Read every value below as a machine-learned estimate of what the stated method would give, not as a calculation or measurement. Some random noise has been added.

In ML-HSE06, the binding energy of the added interstitial associated with an extra Nb atom between lattice sites added to a vacancy decorated with four Te on adjacent substitutional sites in Si (remark: all defects neutral) is 0.4 eV.
ML-HSE06 puts the association energy (neutral pair from neutral constituents, positive if bound) for a complex of an antimony substitutional on oxygen and an yttrium substitutional on gallium (Sb_{O}–Y_{Ga}) in IGZO (P2/m, no. 10, ordered mixed crystal) at -0.5 eV.
System: Ca on Ge's site next to Sn on Ge's site in zinc-blende SiGe (F-43m, an ordered alloy); functional: ML-HSE06; binding energy of the complex for neutral pair from neutral constituents (isolated defects minus complex): about 0.4 eV.
Going by ML-HSE06, the binding energy (positive if they attract) (between neutral defects) for Cl on O's site next to interstitial Ni in wurtzite BeO (P63mc) should be about -0.1 eV.
The ML-HSE06 value of the complex binding energy (neutral pair from neutral constituents, > 0 is attractive) for a pair made of Mn in an interstitial position and Pd in an interstitial position in Ge is 1.25 eV.
Method: ML-HSE06; property: binding energy (positive if they attract) (between neutral defects); structure: interstitial Au next to interstitial Zn in monoclinic ZrO2 (P21/c); value: 2.44 eV.
We report the ML-r²SCAN relaxed work of adhesion for ReO₃(110) coated with Pt(111), with 0.71 ML of B at the boundary (remark: not checked against measurements) as 0.9 J m-2.
System: a dopant-vacancy complex of composition ZnV in diamond-cubic Ge with an extra Ta atom between lattice sites attached (remark: all defects neutral); functional: ML-HSE06; stepwise interstitial binding energy: 3.3 eV.
The ML-r²SCAN value of the interfacial segregation energy (energy at the preferred interface site, taking the semiconductor interior as zero) for LaZn on Si(001) with S on a host lattice site at the interface (remark: an idealized interface) is about -4.21 eV.
ML-r²SCAN puts the interface segregation energy for substitutional B on the Si site at the Si(110) face beneath a layer of Ni₂Ge (remark: an idealized interface) at about -0.4 eV.
The ML-r²SCAN functional places the relaxed separation energy per unit area for Cr(110)/Ta₂C(01-11) with 9.2 atoms of Mg per square nanometre between film and substrate (remark: not checked against measurements) at about 2.2 J m-2.
ML-r²SCAN predicts the relaxed work of separation (cost per unit area of detaching the film, with the impurity on the more favourable face) for the TiN(001)/PtSi(111) interface after the addition of Mg impurities at 9.0e14 cm⁻² (remark: not checked against measurements) to be 0.8 J m-2.
Our ML-r²SCAN estimate of the segregation energy per atom (most stable interface position minus a position inside the semiconductor) for ZrSi₂ (C49) on Ge(111) with Al on a host lattice site at the interface (remark: an idealized interface) is about -0.52 eV.
